Within ML-r2SCAN, Ba2Ni3InTi4 in P-4m2 is found to have a shear wave velocity of 2.1 km s⁻¹.
NaPb5ScO12 in P-1 was studied in ML-r2SCAN, where its shear wave velocity equals 2.3 km s⁻¹.
Ti7Zn2In3 in Fmmm was studied in ML-r2SCAN, where its shear wave velocity equals 2.9 km s⁻¹.
Within ML-r2SCAN, Pr2Ni8P in Amm2 is found to have a shear wave velocity of 2.7 km s⁻¹.
Within ML-r2SCAN, UZr2C3 in Fddd is found to have a shear wave velocity of 3.8 km s⁻¹.
Ni2Si5 in C2/c was studied in ML-r2SCAN, where its shear wave velocity equals 3.9 km s⁻¹.
TiVZn9Ge6Rh3 in R3m was studied in ML-r2SCAN, where its shear wave velocity equals 2.5 km s⁻¹.
Li2Cr2O7 (lithium dichromate) in P-1 was studied in ML-r2SCAN, where its shear wave velocity equals 2.4 km s⁻¹.
Within ML-r2SCAN, Gd7Mg35Cu5Sb28As2 in P-3m1 is found to have a shear wave velocity of 2.5 km s⁻¹.
AgMoRu2 in I4mm was studied in ML-r2SCAN, where its shear wave velocity equals 2.8 km s⁻¹.
Nd2NSF in C2/m was studied in ML-r2SCAN, where its shear wave velocity equals 2.5 km s⁻¹.
SrAg2TiF8 in Pmmm was studied in ML-r2SCAN, where its shear wave velocity equals 1.9 km s⁻¹.
Within ML-r2SCAN, La3Mg2O3 in Immm is found to have a shear wave velocity of 2.8 km s⁻¹.
Within ML-r2SCAN, CaSc3Ag in C2/m is found to have a shear wave velocity of 2.5 km s⁻¹.
Ir3Pd6Pt2Au4 in I-4 was studied in ML-r2SCAN, where its shear wave velocity equals 1.8 km s⁻¹.
Within ML-r2SCAN, Ti3Os3Ge4 in Cm is found to have a shear wave velocity of 2.7 km s⁻¹.
Within ML-r2SCAN, LaNiAl6 in P4/mmm is found to have a shear wave velocity of 3.9 km s⁻¹.
BiS2 in C2/m was studied in ML-r2SCAN+rVV10, where its shear wave velocity equals 1.7 km s⁻¹.
Within ML-r2SCAN, C3ZrSe4 in P4/mmm is found to have a shear wave velocity of 2.1 km s⁻¹.
Within ML-r2SCAN+rVV10, Li3TeSeF3 in Fmmm is found to have a shear wave velocity of 2.1 km s⁻¹.
Within ML-r2SCAN, Na2CaMg(PO4)2 in C2/c is found to have a shear wave velocity of 4.2 km s⁻¹.
Y8Se4S3 in C2/m was studied in ML-r2SCAN, where its shear wave velocity equals 2.9 km s⁻¹.
Within ML-r2SCAN, CaPt4As12 in Pmmm is found to have a shear wave velocity of 2.3 km s⁻¹.
HfTi2Ni4As4 in Pm was studied in ML-r2SCAN, where its shear wave velocity equals 3.0 km s⁻¹.
Within ML-r2SCAN, Y2NiPtAl in Imm2 is found to have a shear wave velocity of 2.2 km s⁻¹.
Within ML-r2SCAN, CoRhAl2 in Fm-3m is found to have a shear wave velocity of 3.9 km s⁻¹.
Within ML-r2SCAN, Pd2MgNi2 in I41/amd is found to have a shear wave velocity of 2.5 km s⁻¹.
Within ML-r2SCAN, Tl2CuF6 in P21/c is found to have a shear wave velocity of 1.3 km s⁻¹.
Ba3Ge4P6 in P21/m was studied in ML-r2SCAN, where its shear wave velocity equals 2.6 km s⁻¹.
Within ML-r2SCAN+U, Na2RaCoV2O8 in P-3 is found to have a shear wave velocity of 2.7 km s⁻¹.
Ca3Mg3V4C7N7 in Cmc21 was studied in ML-r2SCAN+U, where its shear wave velocity equals 4.4 km s⁻¹.
Within ML-r2SCAN, SrZn2SGe in Imm2 is found to have a shear wave velocity of 2.5 km s⁻¹.